Surrogate-model predictions

Formula, Symmetry, Case, Method, Result
C, Fd-3m, Bi on C's site next to interstitial Li, ML-predicted HSE06 hybrid DFT, binding energy for (Bi_C–Li_i)^1- formed from Bi_C^1- + Li_i^0 (energy released on pairing) 2.52 eV
monoclinic HfO2, -, Nb_Hf-Cr_i, ML-HSE06 hybrid DFT, binding energy for (Nb_Hf–Cr_i)^1- formed from Nb_Hf^1- + Cr_i^0 (energy released on pairing) 0.59 eV